To the reader: each result here is what a machine-learned model estimates the named functional would give, not a calculation or measurement. Some random noise has been added.

For an extra Co atom on the monolayer in the first coordination shell of substitutional Sb on the Se site in monolayer WSe2, the neutral-pair binding energy (positive when the pair is more stable than its separate neutral parts) expected from ML-HSE06 is 1.5 eV.
The short answer is that the ML-r2SCAN work of separation (relaxed, with the impurity staying on whichever surface gives the lower energy) for Nb(110) on HfSi(210) (FeB structure) with F at a coverage of 2/3 ML trapped beneath the film (remark: not checked against measurements) is about 0.9 J/m².
The ML-HSE06 prediction for the pair stabilization energy (energy saved by combining two neutral defects into a neutral complex) of the defect formed when a vacant O site captures an extra N atom between lattice sites in monoclinic HfO2 is 6.89 eV.
[ML-HSE06] The defect binding energy (pair and separate parts all uncharged, positive means bound) for θ-Al2O3 containing W occupying one Al site and a single As atom replacing Al as nearest neighbours is 1.4 eV.
